Provenance: each value below was estimated by a machine-learned model emulating the named method, and none was calculated or measured. Some random noise has been added.

The entry for a complex of one H atom in place of a host Ge atom and a single Nb interstitial at nearest-neighbour separation in SiGe (F-43m) records the estimated HSE06 association energy (energy released on pairing, with all species neutral) as 2.7 eV.
In estimated HSE06, the defect-pair binding energy associated with a complex of substitutional Y on the Ge site and the Na_i defect at nearest-neighbour separation in quartz-type GeO2 (remark: all defects neutral) is 4.9 eV.
We report the estimated r2SCAN interfacial segregation energy for the Cr interstitial at an interface site in the Pt3In/Si(110) stack (remark: an idealized interface) as -1.8 eV.
Estimated work of separation (relaxed, with the impurity staying on whichever surface gives the lower energy) for Tl(0001) in contact with Ga2O3(100) (β-gallia structure) across an interface containing 12.8 atoms of N per square nanometre (remark: not checked against measurements) (estimated r2SCAN): 0.26 J/m².
The estimated HSE06 result for the pair stabilization energy (energy saved by combining two neutral defects into a neutral complex) of one H atom in an interstitial position immediately neighbouring Ta at a site normally held by Ge in SiGe, ordered as zinc blende (the real alloy is random) is 1.87 eV.
Estimated HSE06 pair dissociation energy (energy needed to split the neutral pair into isolated neutral defects) for a single Na atom replacing Mo next to Ta on the Mo sublattice in monolayer MoS2: 1.0 eV.
System: C40-type TaSi2(10-11) coated with Sb(0001), with O at 12.9 atoms per nm² at the boundary (remark: not checked against measurements); functional: estimated r2SCAN; relaxed separation work: about 0.0 J/m².
For the binding energy (neutral pair relative to its separate neutral parts, positive if bound) for the Mg_Ge substitutional defect and a single Ca atom replacing Si on neighbouring sites in SiGe, ordered as zinc blende (the real alloy is random), the estimated HSE06 value is about 2.66 eV.
At the estimated HSE06 level, the neutral-pair binding energy for an extra Pd atom between lattice sites paired with the Zn-on-Si substitution at nearest-neighbour distance in SiGe, ordered as zinc blende (the real alloy is random) is 1.8 eV.
Entry for RuAl(110) on Y-ended YB2(11-21) (aluminium diboride structure) with H impurities at 1.3e15 cm⁻² where the two meet (remark: not checked against measurements): estimated r2SCAN work of adhesion (energy per area to part the interface into relaxed surfaces, leaving the impurity where the energy is lower) = about 2.0 J/m².
The table lists the estimated r2SCAN dopant segregation energy for Sc at an interstitial site at the LaC2/Si(001) interface (remark: an idealized interface) as -0.75 eV.
Method: estimated HSE06; property: pair dissociation energy (energy needed to split the neutral pair into isolated neutral defects); structure: the 1NN complex of a single B interstitial with one Co atom in an interstitial position in germanium; value: about 2.0 eV.
In the estimated r2SCAN description of the NiSi2 (fluorite type)/Si(110) heterointerface hosting the Ta_i defect (remark: an idealized interface), the minimum segregation energy (interface minus semiconductor interior, at the most favourable site) is -3.1 eV.
The predicted segregation energy (dopant energy at the best interface site minus that inside the semiconductor) for a single Mn interstitial in the interfacial region of ZrGe2 (C49)/Ge(110) (remark: an idealized interface), using estimated r2SCAN, is about -2.10 eV.
System: the defect in silicon made by adding O at an interstitial site to a vacant site bordered by one B in substitutional positions (remark: all defects neutral); functional: estimated HSE06; interstitial trapping energy: 2.6 eV.
The work of separation after relaxation obtained with estimated r2SCAN+rVV10 for W(110) on WC-ended ζ-Fe2N-type W2C(110) with an amount of O equivalent to 0.18 ML where the two meet (remark: this method has passed no lab check, and failed one on pairs that react) is 4.1 J/m².
With estimated HSE06, the neutral binding energy (referenced to the two isolated neutral defects, positive if pairing is favoured) for In occupying one Zr site next to Pd at an interstitial site in Hf0.5Zr0.5O2 in hafnia's polar orthorhombic form, with Hf and Zr in alternate (001) planes is about 4.3 eV.
Note that the estimated HSE06 binding energy (neutral pair relative to its separate neutral parts, positive if bound) for the first-neighbour pair formed by Te occupying one S site and interstitial Ag in WS2 (P63/mmc) is 0.1 eV.
